Estimated by a model fitted to DFT

P4/mmm SrNb4O6(001) on Pm-3m NdCd(100) by surrogate r2SCAN+rVV10 => work of separation W_sep 2 J m⁻²
orthorhombic AgCuS (001) with a cubic TiRu (111) overlayer by surrogate r2SCAN+rVV10 (remark: this method failed a lab check: work of separation) => work of separation W_sep 3.2 J m⁻²
tetragonal WB (001) with a tetragonal Ta2Si (211) overlayer by surrogate r2SCAN+rVV10 => work of separation W_sep 4.8 J m⁻²
Pnma YAlO3(110) on Fd-3m Si(111) by surrogate r2SCAN+rVV10 => work of separation W_sep 1.6 J m⁻²
orthorhombic YGe (001) with a hexagonal Ti2GaC (10-10) overlayer by surrogate r2SCAN+rVV10 => work of separation W_sep 1.5 J m⁻²
cubic LaCd (100) with a cubic SrMg (110) overlayer by surrogate r2SCAN+rVV10 => work of separation W_sep 1.3 J m⁻²
rhombohedral LaCuO3 (01-12) with a cubic ScS (100) overlayer by surrogate r2SCAN+rVV10 => work of separation W_sep 5.2 J m⁻²
Pnma GdScO3(110) on R-3c Ga2O3(01-12) by surrogate r2SCAN+rVV10 => work of separation W_sep 2.2 J m⁻²